formula; symmetry; functional; phonon-limited resistivity at 300 K [μΩ cm]
Co₇Ge₆Sc₄; Im3̄m; ML-r²SCAN; 57